Surrogate-model predictions

## Pt3Sn(111) on Mo2C(101) (ζ-Fe2N structure)
surrogate r2SCAN+rVV10 results
remark: this method has passed no lab check, and failed one on pairs that react
ideal work of separation: 3.6 J/m^2

## tetragonal Mo₃B₂(100) on trigonal BaMg₂As₂(10-11)
surrogate r2SCAN+rVV10 results
remark: this method failed a lab check: work of separation
ideal work of separation: 1.6 J/m^2

## cubic BN(100) on orthorhombic TlF(100)
surrogate r2SCAN+rVV10 results
ideal work of separation: 0.6 J/m^2

## Rh(001)/ZrC(110) stack
surrogate r2SCAN+rVV10 results
remark: this method has passed no lab check, and failed one on pairs that react
ideal work of separation: 5.2 J/m^2

## P63/mcm Zr5Si3(10-10) on Fd-3m ZnAl2O4(110)
surrogate r2SCAN+rVV10 results
remark: this method failed a lab check: work of separation
ideal work of separation: 2.5 J/m^2

## P-1 Te3SeO8(001) on P-3m1 CaMg2Sb2(0001)
surrogate r2SCAN+rVV10 results
ideal work of separation: 0.6 J/m^2

## monoclinic HfSe₃(001) on tetragonal HfO₂(001)
surrogate r2SCAN+rVV10 results
ideal work of separation: 0.3 J/m^2

## monoclinic Ir₄Si₅(001) on cubic FeNi₃(100)
surrogate r2SCAN+rVV10 results
ideal work of separation: 4.3 J/m^2

## orthorhombic CaSO₄(100) on tetragonal GdVO₄(100)
surrogate r2SCAN+rVV10 results
ideal work of separation: 1.2 J/m^2

## orthorhombic RuGa₂(001) on InSe(0001) (P6₃/mmc)
surrogate r2SCAN+rVV10 results
ideal work of separation: 0.7 J/m^2

## tetragonal CoPt(001) on hexagonal Ti₃AlC₂(0001)
surrogate r2SCAN+rVV10 results
ideal work of separation: 5.3 J/m^2

## Cmcm YSi(010) on C2/m As2Te3(001)
surrogate r2SCAN+rVV10 results
remark: this method failed a lab check: work of separation
ideal work of separation: 1.9 J/m^2